Surrogate-model predictions

Crystal	Symmetry	System	Method	Result
monoclinic hafnium dioxide	-	copper–sodium complex (Cu_Hf–Na_Hf)	estimated HSE	E_bind for (Cu_Hf–Na_Hf)³⁻ from Cu_Hf⁻ + Na_Hf²⁻ (positive = bound) 0.98 eV
wurtzite aluminum nitride	-	hydrogen–nitrogen complex (Hᵢ–Nᵢ)	estimated HSE	E_bind for Fermi level in the middle of the gap (positive = bound) 2.5 eV
α-aluminium oxide	-	sulfur–hydrogen complex (S_O–Hᵢ)	ML-predicted HSE	E_bind for neutral pair from neutral constituents (positive = bound) 0.07 eV
beta-gallia	C2/m	germanium–gallium complex (Ge_Ga–Gaᵢ)	ML-HSE	E_bind for neutral pair from neutral constituents (positive = bound) 0.22 eV
boron nitride (BN)	F4̄3m	aluminum–chromium complex (Al_B–Crᵢ)	ML-predicted HSE	E_bind for Fermi level at the valence band maximum (positive = bound) 0.23 eV
tetragonal rutile stannic oxide	-	lithium–hydrogen complex (Li_Sn–Hᵢ)	estimated HSE	E_bind for Fermi level at the valence band maximum (positive = bound) 0.57 eV
2H-tungsten diselenide	-	lutetium–vacancy complex (Lu_W–V_W)	ML-predicted HSE	E_bind for neutral pair from neutral constituents (positive = bound) 1.93 eV
m-zirconium oxide	-	scandium–potassium complex (Sc_Zr–Kᵢ)	estimated HSE	E_bind for Fermi level in the middle of the gap (positive = bound) 0.51 eV
CuAu-I ordered In₀.₅Ga₀.₅As	-	lanthanum–tin complex (La_In–Sn_In), modeled as an ordered alloy	ML-predicted HSE	E_bind for (La_In–Sn_In)⁺ from La_In⁰ + Sn_In⁺ (positive = bound) 0.01 eV
zinc blende gallium(III) phosphide	F4̄3m	cadmium–manganese complex (Cd_Ga–Mn_Ga)	surrogate HSE	E_bind for (Cd_Ga–Mn_Ga)⁻ from Cd_Ga⁻ + Mn_Ga⁰ (positive = bound) 0.19 eV
hafnium orthosilicate (HfSiO₄)	I4₁/amd	copper–beryllium complex (Cu_Si–Beᵢ)	surrogate HSE	E_bind for neutral pair from neutral constituents (positive = bound) 8.96 eV
ordered Hf₀.₅Zr₀.₅O₂	Pc	scandium–oxygen complex (Sc_Zr–Oᵢ), modeled as an ordered alloy	estimated HSE	E_bind for (Sc_Zr–Oᵢ)³⁻ from Sc_Zr⁻ + Oᵢ²⁻ (positive = bound) -0.04 eV
4H-silicon carbide	P6₃mc	phosphorus–potassium complex (P_C–Kᵢ)	ML-HSE	E_bind for Fermi level at the conduction band minimum (positive = bound) -0.02 eV
cubic scandium(III) oxide	Ia3̄	rhenium–vacancy complex (Re_Sc–V_O)	ML-predicted HSE	E_bind for (Re_Sc–V_O)⁺ from Re_Sc⁺ + V_O⁰ (positive = bound) 0.89 eV
c-silicon	-	carbon–phosphorus complex (C_Si–P_Si)	ML-HSE	E_bind for (C_Si–P_Si)⁺ from C_Si⁰ + P_Si⁺ (positive = bound) -0.57 eV
tetragonal SrTiO3	I4/mcm	Cl on O's site next to interstitial Cl	surrogate HSE	E_bind for (Cl_O–Clᵢ)⁺ from Cl_O⁺ + Clᵢ⁰ (positive = bound) 0.03 eV
2H-molybdenum(IV) sulfide	P6₃/mmc	tellurium–beryllium complex (Te_S–Beᵢ)	ML-predicted HSE	E_bind for (Te_S–Beᵢ)⁺ from Te_S⁰ + Beᵢ⁺ (positive = bound) -0.03 eV
wurtzite GaN	P63mc	Al on Ga's site next to W on Ga's site	ML-predicted HSE	E_bind for Fermi level at the valence band maximum (positive = bound) -0.14 eV
diamond-cubic germanium	-	arsenic–oxygen complex (As_Ge–O_Ge)	surrogate HSE	E_bind for Fermi level at the valence band maximum (positive = bound) 0.53 eV
zinc blende Si₀.₅Ge₀.₅	-	fluorine–tin complex (F_Si–Sn_Ge), modeled as an ordered alloy	ML-predicted HSE	E_bind for Fermi level at the valence band maximum (positive = bound) 0.46 eV
quartz (silicon dioxide)	P3₂21	vanadium in an interstitial position neighboring vanadium in an interstitial position	ML-HSE	E_bind for Fermi level at the conduction band minimum (positive = bound) 0.5 eV
beta-Si3N4	P63/m	I on N's site next to Lu on Si's site	estimated HSE	E_bind for (I_N–Lu_Si)⁻ from I_N⁰ + Lu_Si⁻ (positive = bound) 0.71 eV
rutile germanium oxide	-	calcium–fluorine complex (Ca_Ge–Fᵢ)	surrogate HSE	E_bind for (Ca_Ge–Fᵢ)⁰ from Ca_Ge⁰ + Fᵢ⁰ (positive = bound) 1.53 eV
cubic diamond (carbon)	-	tin–copper complex (Sn_C–Cuᵢ)	estimated HSE	E_bind for (Sn_C–Cuᵢ)⁺ from Sn_C⁰ + Cuᵢ⁺ (positive = bound) 0.01 eV